Estimated by a model fitted to DFT

Task: estimate the ML-HSE06 result for the Li_Al-Cl_i complex in θ-Al2O3 (remark: shallow levels aren't counted).
Answer: ε(+2/+1) referenced to the valence band edge 0.23 eV